At the ML-r2SCAN+rVV10 level, monoclinic C17H10F5FeNO (space group P2_1) shows an E_coh of 5.27 eV atom⁻¹.

At the ML-r2SCAN+rVV10 level, monoclinic Rb4OSe (space group P2_1/m) shows an E_coh of 2.63 eV atom⁻¹.

At the ML-r2SCAN+rVV10 level, monoclinic H12C11N2O3F (space group Cc) shows an E_coh of 4.87 eV atom⁻¹.

At the ML-r²SCAN level, orthorhombic Y3Sc2Rh3 (space group Cmcm) shows an E_coh of 5.35 eV atom⁻¹.

At the ML-r²SCAN level, rhombohedral BaAl3Ge3 (space group R3m) shows an E_coh of 3.77 eV atom⁻¹.

According to ML-r2SCAN+rVV10, Mg7Ga16Zn8GeSe32 (space group P1) has an E_coh of 3.41 eV atom⁻¹.

At the ML-r2SCAN+rVV10 level, K6Sc2U6V3S23 (space group C2/m) shows an E_coh of 5.08 eV atom⁻¹.

At the ML-r2SCAN+rVV10 level, rhombohedral Ca3La6Sn4As2 (space group R-3) shows an E_coh of 4.51 eV atom⁻¹.

According to ML-r²SCAN, monoclinic Ca5Sn3VN9 (space group P2_1) has an E_coh of 4.57 eV atom⁻¹.

At the ML-r²SCAN level, monoclinic LiBe2AlS4 (space group Pc) shows an E_coh of 4.38 eV atom⁻¹.

According to ML-r2SCAN+rVV10, Ba20Sb5P6C4 (space group I-42d) has an E_coh of 4.09 eV atom⁻¹.

According to ML-r2SCAN+rVV10, monoclinic YScI6 (space group C2) has an E_coh of 3.64 eV atom⁻¹.

At the ML-r2SCAN+rVV10 level, trigonal TiTeSe (space group P3m1) shows an E_coh of 4.42 eV atom⁻¹.

According to ML-r2SCAN+rVV10, ZrNb2Te2Se4 (space group Cm) has an E_coh of 4.90 eV atom⁻¹.

At the ML-r²SCAN level, tetragonal SrMo3 (space group P-42_1m) shows an E_coh of 4.46 eV atom⁻¹.

At the ML-r2SCAN+rVV10 level, monoclinic Li4ZnP2 (space group Cc) shows an E_coh of 2.93 eV atom⁻¹.